Machine-learning estimates, not calculations

With ML-estimated HSE06, we obtain for a Sr atom occupying a Hf site beside a P atom occupying an O site in monoclinic HfO2 (remark: shallow levels aren't counted) a -1/-3 level relative to the VBM of 3.24 eV.